Al1 Ba6 O14 Sb1 Sr2 [P4/nbm] / ML-r2SCAN+rVV10 / bulk modulus 93 GPa
O4 Ti3 [Fd-3m] / ML-r2SCAN+rVV10 / bulk modulus 204 GPa
Ba4 Ni1 Pd1 Pt7 [Cmmm] / ML-DFT (r2SCAN) / bulk modulus 98 GPa
As1 Cr1 Rh10 S15 V1 [Pm] / ML-DFT (r2SCAN) / bulk modulus 136 GPa
O3 Pb1 Zr2 [P-62m] / ML-r2SCAN+U / bulk modulus 126 GPa
TlGa2Au3O9 [P63/m] / ML-r2SCAN+U / bulk modulus 118 GPa
Mg5 Pd6 Sc1 [Pmn2_1] / ML-r2SCAN+rVV10 / bulk modulus 106 GPa
Ag1 Bi3 Se2 [P-3m1] / ML-r2SCAN+rVV10 / bulk modulus 54 GPa
Hf1 Zn1 [Pnma] / ML-DFT (r2SCAN) / bulk modulus 121 GPa
HgCdTeO [I212121] / ML-r2SCAN+rVV10 / bulk modulus 56 GPa
La2 Pd3 Sn1 Zn4 [P-4m2] / ML-DFT (r2SCAN) / bulk modulus 92 GPa
Cu1 Zn2 [P2_1/m] / ML-DFT (PBEsol) / bulk modulus 124 GPa